# Estimates from a network trained on simulations for possibly hypothetical materials (not calculations)

Q: What does ML-r²SCAN+rVV10 give for 2L-PbAs2Te4 (remark: this method failed a lab check)?
A: The W_sep is 0.342 J m⁻².

Q: What does ML-r²SCAN give for the Ti-Nb-Sn compound TiNbSn2 [P1, no. 1]?
A: The formation energy per atom is -0.24 eV per atom.

Q: What does ML-r²SCAN+rVV10 give for cubic Ag(111) deposited on tetragonal SrAu2O4(110) (remark: this method failed a lab check)?
A: The ideal work of separation is 1.76 J m⁻².

Q: What does ML-r²SCAN give for the (100) surface of Cr7Al3 [C2/m]?
A: The surface energy σ is 2.09 J m⁻².

Task: estimate the ML-HSE06 result for amorphous Ge23As23S54 (remark: a learned potential made the glass).
Answer: predicted E_g excluding tail states 2.56 eV

Q: What does ML-r²SCAN give for rubidium scandium molybdenum oxide (RbScMo2O8) [P-3m1, no. 164]?
A: The electron effective mass m* is 1.53 m0.

Task: estimate the ML-HSE06 result for RaScAlO4 [P212121].
Answer: predicted energy band gap 5.76 eV

Task: estimate the ML-r²SCAN+rVV10 with HSE06 band edges result for P63/mmc MnBi(10-10) on I4/mmm Na4OI2(001) (remark: this method failed a lab check).
Answer: electron Schottky barrier 2.37 eV

Task: estimate the ML-r²SCAN result for an amorphous SiO2/HfO2 gate stack with 75% Ac–25% Lu oxide dipole layer (remark: a learned potential made the glass; this method failed a lab check; the HfO2 is largely crystalline).
Answer: gate threshold voltage shift -0.511 V

Q: What does ML-r²SCAN give for a PdTi electrode on Al2O3 (remark: a learned potential made the glass)?
A: The unrelaxed W_sep is 2.48 J m⁻².

Task: estimate the ML-r²SCAN result for the (10-1) face of K-Ga-Al-Sn compound K2GaAlSn4 [P2_1, no. 4].
Answer: ionization potential 3.20 eV

Task: estimate the ML-r²SCAN+rVV10 with HSE06 band edges result for a hexagonal WS2(0001)/trigonal GaPO4(0001) stack.
Answer: VBM of the film relative to the substrate 2.95 eV

Q: What does ML-HSEsol give for Ga20Y11SbO48 [F222, no. 22]?
A: The formation energy per atom is -2.62 eV per atom.

Task: estimate the ML-r²SCAN result for CaP4O11 [Cmce, no. 64].
Answer: electron effective mass m* 0.57 m0

Task: estimate the ML-r²SCAN result for a single zirconium impurity atom in tantalum metal [Im-3m, no. 229].
Answer: ΔH_sol (elemental solute reference) 0.67 eV

Task: estimate the ML-HSE06+SOC result for the InAs/Zn0.9375Mg0.0625Se heterojunction on InAs0.875Sb0.125(001) (remark: this method failed a lab check).
Answer: CBM of the second layer relative to the first layer 0.70 eV

Task: estimate the ML-r²SCAN result for scandium tin oxide (Sc6SnO5) [C2/m, no. 12].
Answer: ħω_p 2.89 eV

Task: estimate the ML-HSE06+SOC result for the In0.6875Ga0.3125As/Hg0.375Mg0.625Se heterojunction on GaSb(110) (remark: this method failed a lab check).
Answer: VBM of the first layer relative to the second layer 1.02 eV

Task: estimate the ML-r²SCAN result for an amorphous SiO2/HfO2 gate stack with 75% Al–25% Ga oxide dipole layer (remark: a learned potential made the glass; this method failed a lab check; the HfO2 is largely crystalline).
Answer: gate threshold voltage shift 0.195 V

Task: estimate the ML-r²SCAN+rVV10 result for In4Cd2Al15Ge2As13P10 [Cm, no. 8] (temperature: 300).
Answer: κ_L (avg., isotopically pure, 300 K, r2SCAN-BTE) 16.2 W/(m K)

Q: What does ML-r²SCAN give for amorphous Zn57Mg43 (remark: a learned potential made the glass; the modulus is about 15% above a fully relaxed glass's)?
A: The modulus of elasticity is 57 GPa.

Task: estimate the ML-RPBE result for the (111) surface of YIn2Sn [P4/mmm].
Answer: RPBE adsorption energy of CO -0.64 eV

Task: estimate the ML-r²SCAN result for the Ni-Pd-Cd compound NiPd2Cd [P4/mmm, no. 123].
Answer: ħω_p 5.23 eV

Task: estimate the ML-r²SCAN result for a crystalline Zr3Mo electrode on ZrO2, with 7 O/nm² at the interface (remark: a learned potential made the glass).
Answer: unrelaxed W_sep 3.29 J m⁻²